crystal & theory & Schottky barrier Φn [eV] \\
\hline
Mo(110) on BaF2(110) (fluorite structure) & ML-r2SCAN+rVV10 with HSE06 band edges & 2.8 \\
AgMg (110)/In2O3 (0001) (corundum structure) & ML-r2SCAN+rVV10 with HSE06 band edges & -0.6 \\
Sb(0001) on Bi2O3(−101) (bismite structure) & ML-r2SCAN+rVV10 with HSE06 band edges & 1.9 \\
Mo (110)/CaCO3 (10−14) (calcite structure) & ML-r2SCAN+rVV10 with HSE06 band edges & 3.0 \\
Au (111)/SrO (001) (rock salt structure) & ML-r2SCAN+rVV10 with HSE06 band edges & 3.3 \\
Nb(110) on Li2O(111) (antifluorite structure) & ML-r2SCAN+rVV10 with HSE06 band edges & 3.9 \\
Pb (111)/InTaO4 (010) (wolframite structure) & ML-r2SCAN+rVV10 with HSE06 band edges & 1.9 \\
V (110)/Ta2O5 (110) (B-type pentoxide structure) & ML-r2SCAN+rVV10 with HSE06 band edges & 0.6 \\
La (111)/SrO (001) (rock salt structure) & ML-r2SCAN+rVV10 with HSE06 band edges & 0.8 \\
Pb (001)/ZnO (11−20) (wurtzite structure) & ML-r2SCAN+rVV10 with HSE06 band edges & -0.1 \\
V (110)/LaInO3 (100) (orthorhombic perovskite structure) & ML-r2SCAN+rVV10 with HSE06 band edges & 0.6 \\
Pd (111)/LaGaO3 (120) (orthorhombic perovskite structure) & ML-r2SCAN+rVV10 with HSE06 band edges & 3.0 \\
CoAl (110)/ZrO2-ended BaZrO3 (001) (cubic perovskite structure) & ML-r2SCAN+rVV10 with HSE06 band edges & 1.7 \\
Nb (110)/BeAl2O4 (100) (olivine structure) & ML-r2SCAN+rVV10 with HSE06 band edges & 4.3 \\
Ir (001)/TeO2 (100) (paratellurite structure) & ML-r2SCAN+rVV10 with HSE06 band edges & 2.4 \\
Pd (111)/ThO2 (111) (fluorite structure) & ML-r2SCAN+rVV10 with HSE06 band edges & 3.1 \\
RuAl (110)/SrF2 (111) (fluorite structure) & ML-r2SCAN+rVV10 with HSE06 band edges & 3.3 \\
Mo (110)/PbWO4 (001) (scheelite structure) & ML-r2SCAN+rVV10 with HSE06 band edges & 1.4 \\
W (110)/LaGaO3 (010) (orthorhombic perovskite structure) & ML-r2SCAN+rVV10 with HSE06 band edges & 2.1 \\
Tl(0001) on YAlO3(001) (orthorhombic perovskite structure) & ML-r2SCAN+rVV10 with HSE06 band edges & 3.3 \\
AgMg (110)/SnO2-ended BaSnO3 (001) (cubic perovskite structure) & ML-r2SCAN+rVV10 with HSE06 band edges & -0.4 \\
La(111) on TiO2-ended SrTiO3(001) (cubic perovskite structure) & ML-r2SCAN+rVV10 with HSE06 band edges & -0.1 \\
CuAu (101)/V2O5 (001) (shcherbinaite structure) & ML-r2SCAN+rVV10 with HSE06 band edges & 0.5 \\
Pb (001)/Sr-ended SrHfO3 (101) (orthorhombic perovskite structure) & ML-r2SCAN+rVV10 with HSE06 band edges & 2.8 \\